According to ML-DFT-r2SCAN, 6H-SiC(0001) with a HfSi2 overlayer has an interfacial energy γ of 1.7 J m-2.
At the ML-r²SCAN with HSE06 band edges level, VSb2 on 3C-SiC(001) (remark: this method failed a lab check) shows an electron injection barrier of 0.4 eV.
At the ML model of a dielectric-dependent hybrid + SOC level, KSbO3/PbZrO3 on KNbO3(001) (remark: this method failed a lab check) shows a ΔEv (KSbO3 relative to PbZrO3) of -1.2 eV.
At the ML-DFT-r2SCAN level, bixbyite-type dithulium trisulfide shows a low-frequency dielectric constant of 12.
At the ML-DFT-r2SCAN level, La6Hf8Ta9N9 in P6322 shows an estimated bandgap energy of 0.0 eV.
According to ML-r²SCAN+rVV10, cubic RuAl(111) on top of B1 MgO(100) (remark: this method failed a lab check) has a work of interfacial separation of 1.4 J m-2.
According to ML-DD-RSH-CAM, a v_O center in zinc metavanadate (ZnV2O6) in C2/c, #15 (remark: further charges may be stable) has a (0/-) charge transition level above the VBM of 4.4 eV.
At the ML-r²SCAN+rVV10 level, body-centered cubic Nb(110) on top of cubic C(100), fit 3 (remark: this method failed a lab check) shows a work of interfacial separation of 5.4 J m-2.